# Estimates from a network trained on simulations

non-crystalline Si0.86Ti0.14O2 | an ML model of a learned potential | mass density ρ_m: 2.27 g/cm³